Estimates, from a fitted model

For each compound: ML-estimated fusion temperature [K]; ML-estimated Young modulus [GPa]
La2Cl4O: 1245 55
TaB<sub>3</sub>: 3034 545
Y26Ru8In9: 1313 87
Al4Ga17 (F-43m): 414 72
Tm<sub>2</sub>MgGa<sub>6</sub>Te<sub>4</sub>S<sub>9</sub>: 1308 55
InRu: 1819 187
CuIn<sub>2</sub>Se<sub>3</sub>Cl: 1041 38.7
BAu: 1212 134
CsPd<sub>2</sub>Se<sub>3</sub>: 990 24.4
Rb<sub>2</sub>CBr<sub>6</sub>: 610 11.9
BiSb: 687 46.8
Cl<sub>3</sub>P<sub>0.92</sub>As<sub>0.08</sub>: 229 10.5
Ca<sub>3</sub>Ho<sub>4</sub>Ti<sub>2</sub>O<sub>13</sub>: 2299 205
CaAl<sub>3</sub>: 1258 93
RbK7P4O14: 1147 41.5
Hf4CdPd: 1715 145
Dy26Sn9Ru8: 1488 93
Sr<sub>7</sub>Ir<sub>3</sub>: 1100 38.6
KTl2: 687 20.8
Cr<sub>0.94</sub>Fe<sub>0.06</sub>Si<sub>2</sub>: 1684 351
DyCd: 1447 74
BaClBr (Pnma): 1112 35.7
K<sub>3</sub>Sb<sub>2</sub>: 905 20.1
CuI<sub>2</sub>: 649 22.9